Surrogate-model predictions

{"formula": "IGZO", "sg": "P2/m, monoclinic", "case": "pair made of an yttrium atom occupying an indium lattice site and a lithium atom occupying a zinc lattice site, ordered alloy", "xc": "ML-estimated HSE06", "remark": "shallow levels aren't counted", "trap level Et − Ev (+1/0) [eV]": 0.25}
{"formula": "2H-molybdenum disulfide", "case": "pair made of a sodium atom occupying a molybdenum lattice site and a beryllium atom occupying a molybdenum lattice site", "xc": "ML-HSE06", "E_bind for Be_Mo^{-1} + Na_Mo^{-1} → (Be_Mo–Na_Mo)^{-2} (> 0 is attractive) [eV]": 1.31}
{"formula": "α-quartz silica", "case": "pair made of an yttrium atom occupying a silicon lattice site and an arsenic atom occupying a silicon lattice site", "xc": "surrogate HSE06", "remark": "shallow levels aren't counted", "trap level Et − Ev (0/-2) [eV]": 5.35}
{"formula": "beta-silicon carbide", "case": "pair made of interstitial nitrogen and a magnesium atom occupying a silicon lattice site", "xc": "surrogate HSE06", "E_bind for Mg_Si^{-1} + N_i^{0} → (Mg_Si–N_i)^{-1} (> 0 is attractive) [eV]": 1.91}
{"formula": "rhombohedral lanthanum aluminate", "sg": "R-3c, rhombohedral", "case": "hafnium interstitial migration, +2 charge state", "xc": "estimated HSE06", "migration barrier [eV]": 1.82}
{"formula": "hexagonal boron nitride", "case": "pair made of interstitial hydrogen and a phosphorus atom occupying a boron lattice site", "xc": "surrogate HSE06", "E_bind for P_B^{+2} + H_i^{+1} → (P_B–H_i)^{+3} (> 0 is attractive) [eV]": -1.79}
{"formula": "gallium arsenide", "case": "pair made of a tellurium atom occupying an arsenic lattice site and a silicon atom occupying an arsenic lattice site", "xc": "ML-estimated HSE06", "E_bind for n-type limit, EF = Ec (> 0 is attractive) [eV]": 0.28}
{"formula": "alpha-Al2O3", "sg": "R-3c", "case": "Ti on Al's site next to interstitial Na", "xc": "surrogate HSE06", "remark": "shallow levels aren't counted", "trap level Et − Ev (+2/+1) [eV]": 3.59}
{"formula": "polar orthorhombic hafnium oxide", "sg": "Pca21, orthorhombic", "case": "sulfur interstitial migration, neutral", "xc": "estimated r2SCAN", "migration barrier [eV]": 0.92}
{"formula": "cubic Y2O3", "sg": "Ia-3", "case": "Sn on Y's site next to a vacancy of Y", "xc": "ML-estimated HSE06", "remark": "shallow levels aren't counted", "trap level Et − Ev (+1/-2) [eV]": 1.68}
{"formula": "wurtzite AlN", "sg": "P63mc", "case": "As on N's site next to Te on N's site", "xc": "ML-HSE06", "remark": "shallow levels aren't counted", "trap level Et − Ev (+4/+3) [eV]": 0.02}
{"formula": "silicon", "case": "pair made of interstitial sodium and interstitial fluorine", "xc": "estimated HSE06", "E_bind for F_i^{-1} + Na_i^{+1} → (F_i–Na_i)^{0} (> 0 is attractive) [eV]": 0.82}
{"formula": "baddeleyite (zirconia)", "case": "pair made of a silicon atom occupying a zirconium lattice site and a germanium atom occupying a zirconium lattice site", "xc": "surrogate HSE06", "remark": "shallow levels aren't counted", "trap level Et − Ev (+2/+1) [eV]": 0.35}
{"formula": "sinoite (disilicon dinitride oxide)", "case": "pair made of a silicon vacancy defect and a sulfur atom occupying a nitrogen lattice site", "xc": "ML-estimated HSE06", "E_bind for S_N^{+1} + Vac_Si^{-1} → (S_N–Vac_Si)^{0} (> 0 is attractive) [eV]": 4.31}
{"formula": "indium phosphide", "case": "pair made of a scandium atom occupying an indium lattice site and a cadmium atom occupying an indium lattice site", "xc": "ML-estimated HSE06", "E_bind for Cd_In^{-1} + Sc_In^{0} → (Cd_In–Sc_In)^{-1} (> 0 is attractive) [eV]": 0.01}
{"formula": "anatase titanium dioxide", "sg": "I41/amd, tetragonal", "case": "pair made of a titanium vacancy defect and a carbon atom occupying a titanium lattice site", "xc": "ML-predicted HSE06", "remark": "shallow levels aren't counted", "trap level Et − Ev (+1/0) [eV]": 0.87}
{"formula": "CuAu-I ordered GaInAs2", "case": "pair made of a calcium atom occupying a gallium lattice site and a bromine atom occupying an arsenic lattice site, ordered alloy", "xc": "estimated HSE06", "E_bind for neutral pair from neutral constituents (> 0 is attractive) [eV]": 1.58}
{"formula": "2H-tungsten disulfide", "case": "pair made of interstitial nitrogen and a phosphorus atom occupying a sulfur lattice site", "xc": "estimated HSE06", "remark": "shallow levels aren't counted", "trap depth Ec − Et (0/-2) [eV]": 0.02}
{"formula": "HZO", "sg": "Pc, monoclinic", "case": "pair made of a titanium atom occupying a hafnium lattice site and a tantalum atom occupying a zirconium lattice site, ordered alloy", "xc": "estimated HSE06", "remark": "shallow levels aren't counted", "trap level Et − Ev (-2/-3) [eV]": 5.38}
{"formula": "zinc blende SiGe", "sg": "F-43m, cubic", "case": "pair made of a carbon atom occupying a silicon lattice site and a gold atom occupying a germanium lattice site, ordered alloy", "xc": "ML-estimated HSE06", "E_bind for Au_Ge^{-2} + C_Si^{0} → (Au_Ge–C_Si)^{-2} (> 0 is attractive) [eV]": 0.31}
{"formula": "β-silicon nitride", "sg": "P63/m, hexagonal", "case": "pair made of a strontium atom occupying a silicon lattice site and a calcium atom occupying a silicon lattice site", "xc": "ML-HSE06", "remark": "shallow levels aren't counted", "trap level Et − Ev (-3/-4) [eV]": 3.45}
{"formula": "wurtzite GaN", "sg": "P63mc", "case": "Ni on Ga's site next to a vacancy of Ga", "xc": "ML-HSE06", "E_bind for Ni_Ga^{0} + Vac_Ga^{+1} → (Ni_Ga–Vac_Ga)^{+1} (> 0 is attractive) [eV]": 0.77}
{"formula": "β-gallium oxide", "sg": "C2/m, monoclinic", "case": "pair made of a scandium atom occupying a gallium lattice site and a silver atom occupying a gallium lattice site", "xc": "surrogate HSE06", "remark": "shallow levels aren't counted", "trap depth Ec − Et (0/-1) [eV]": 2.66}
{"formula": "tetragonal strontium titanate", "case": "pair made of interstitial carbon and a calcium atom occupying a titanium lattice site", "xc": "estimated HSE06", "E_bind for Ca_Ti^{-2} + C_i^{0} → (Ca_Ti–C_i)^{-2} (> 0 is attractive) [eV]": 0.33}